Properties predicted by machine learning (not calculations):

Q: What does ML-DFT-HSE06 give for F on O's site in Bi6ZnO7(PO4)2 in C2 (remark: further charges may be stable)?
A: The transition level above valence band (+1/0) is 3.72 eV.

Q: What does ML-r²SCAN+rVV10 with HSE06 band edges give for a Se antisite on the S site in monoclinic Sr6SeS5 in C2/m, no. 12 (remark: further charges may be stable)?
A: The transition level above valence band (+1/0) is 0.03 eV.

Q: What does ML-DFT-HSE06 give for Sr on the Ag site in tetragonal AgCu2PSe4 in I-42m, no. 121 (remark: further charges may be stable)?
A: The transition level above valence band (+1/0) is 1.24 eV.

Q: What does ML-r²SCAN+rVV10 with HSE06 band edges give for O on the S site in trigonal AgAlP2S6 in P-31c, no. 163 (remark: further charges may be stable)?
A: The transition level above valence band (+1/0) is 0.16 eV.

Task: estimate the ML-r²SCAN with HSE06 band edges result for a N antisite on the Zn site in tetragonal Zn2AlPN4 in I-4, no. 82 (remark: further charges may be stable).
Answer: transition level above valence band (+1/0) 1.59 eV

Task: estimate the ML-r²SCAN+rVV10 with HSE06 band edges result for a S antisite on the As site in monoclinic AsScS3 in C2/m, no. 12 (remark: further charges may be stable).
Answer: transition level above valence band (+1/0) 0.54 eV

Task: estimate the ML-DFT-HSE06 result for vanadium on the Ga site in cubic GaAs (gallium arsenide) in F-43m, no. 216 (remark: further charges may be stable).
Answer: transition level above valence band (+1/0) 0.01 eV

Q: What does ML-r²SCAN with HSE06 band edges give for a Na interstitial in tetragonal Na2GaH5 in I4_1/amd, no. 141 (remark: further charges may be stable)?
A: The transition level above valence band (+1/0) is 4.27 eV.

Q: What does ML-r²SCAN+rVV10 with HSE06 band edges give for P on Al's site in Al2SbP in I-42d (remark: further charges may be stable)?
A: The transition level above valence band (+1/0) is 1.03 eV.

Task: estimate the ML-r²SCAN with HSE06 band edges result for Si on the Al site in rhombohedral BiAlO3 in R3c, no. 161 (remark: further charges may be stable).
Answer: transition level above valence band (+1/0) 4.04 eV

Q: What does ML-DFT-HSE06 give for F on O's site in CoV2O6 in C2/m (remark: further charges may be stable)?
A: The transition level above valence band (+1/0) is 1.66 eV.

Q: What does ML-r²SCAN with HSE06 band edges give for a H interstitial in orthorhombic HfSnO4 in Cmmm, no. 65 (remark: further charges may be stable)?
A: The transition level above valence band (+1/0) is 3.98 eV.

Q: What does ML-r²SCAN+rVV10 with HSE06 band edges give for Al on the Ge site in orthorhombic GeS (germanium monosulfide) in Pnma, no. 62 (remark: further charges may be stable)?
A: The transition level above valence band (+1/0) is 0.74 eV.

Task: estimate the ML-DFT-HSE06 result for S on the Sb site in tetragonal Ti2Ni2GaSb in I-42d, no. 122 (remark: further charges may be stable).
Answer: transition level above valence band (+1/0) 0.65 eV

Task: estimate the ML-DD-RSH-CAM result for Cu on La's site in SrLaCuN2 in Cmcm (remark: further charges may be stable).
Answer: transition level above valence band (+1/0) 0.20 eV

Task: estimate the ML-r²SCAN with HSE06 band edges result for As on Ge's site in Ge in P63/mmc (remark: further charges may be stable).
Answer: transition level above valence band (+1/0) 0.46 eV